Surrogate-model predictions

crystal & space group & system & method & remark & result \\
\hline
TiO$_{2}$ & I4$_{1}$/amd & diffusion of interstitial fluorine, anatase, +1 charge state & ML-predicted DFT (r2SCAN) & - & migration barrier 1.64 eV \\
β-Si$_{3}$N$_{4}$ & - & nearest-neighbor Zr$_\text{Si}$–Mg$_\text{Si}$ pair & surrogate hybrid DFT (HSE06) & shallow levels aren't counted & E(−1/0) - E$_{VBM}$ 0.92 eV \\
CoSi2 & Fm-3m & C migration by the vacancy mechanism, fluorite-type, on Co's site, paired with a vacancy of Co & ML-predicted DFT (r2SCAN) & - & migration barrier 2.78 eV \\
cubic GaSb & - & nearest-neighbor O$_\text{i}$–H$_\text{i}$ pair & ML-predicted hybrid DFT (HSE06) & - & E$_{b}$ ((H$_\text{i}$-O$_\text{i}$) (q = +1) from H$_\text{i}$ (q = +1) + O$_\text{i}$ (q = 0), positive if bound) 0.38 eV \\
bixbyite In$_{2}$O$_{3}$ & Ia$\bar{3}$ & nearest-neighbor S$_\text{O}$–Hf$_\text{In}$ pair & ML-hybrid DFT (HSE06) & - & E$_{b}$ ((Hf$_\text{In}$-S$_\text{O}$) (q = +3) from Hf$_\text{In}$ (q = +1) + S$_\text{O}$ (q = +2), positive if bound) -0.84 eV \\
HfO$_{2}$ & Pca2$_{1}$ & nearest-neighbor Sn$_\text{Hf}$–Sc$_\text{Hf}$ pair & estimated hybrid DFT (HSE06) & shallow levels aren't counted & E$_{CBM}$ - E(0/+1) 5.53 eV \\
h-BN & P6$_{3}$/mmc & nearest-neighbor Co$_\text{i}$–Be$_\text{B}$ pair & surrogate hybrid DFT (HSE06) & shallow levels aren't counted & E(0/+1) - E$_{VBM}$ 2.51 eV \\
Si-I & - & nearest-neighbor Sn$_\text{Si}$–Pd$_\text{Si}$ pair & estimated hybrid DFT (HSE06) & - & E$_{b}$ ((Pd$_\text{Si}$-Sn$_\text{Si}$) (q = -1) from Pd$_\text{Si}$ (q = -1) + Sn$_\text{Si}$ (q = 0), positive if bound) 0.13 eV \\